# Properties predicted by machine learning for known or invented materials (not calculations)

Be2V3GeN2O5 [P-1] by ML-r²SCANh => E_f -2.12 eV atom⁻¹
MgSnO3 [I4/mcm] by ML-r²SCAN => orientation-averaged linear expansion coefficient α(300 K) 10.9 ppm/K
LaSc2SbO8 [Cmmm] by ML-r²SCAN => hole eff. mass 2.26 m_0
monolayer SnS2 on Nb(110) by ML-r²SCAN+rVV10 => unrelaxed work of adhesion 8.47 J/m^2
Hf14Ti7Rh9 [Im-3m], (100)-oriented surface by ML-r²SCAN => WF 3.63 eV
Co2Ni5AgGe2 [P-3m1] by ML-r²SCAN => shear modulus G 55 GPa
W/α-Ga2O3 (0001) interface by ML-r²SCAN => interfacial energy 0.80 J/m^2
lithium tantalate [R3c], Gd-on-Li substitution (Gd_Li), optimal growth conditions for forming the defect by ML-r²SCAN with HSE06 band edges (remark: further charges may be stable) => formation energy for E_F in the middle of the band gap -2.35 eV